crystal  space group  theory  plasma frequency [eV]
ZnRh2Co  Fm-3m, no. 225  ML-DFT (r2SCAN)  5.51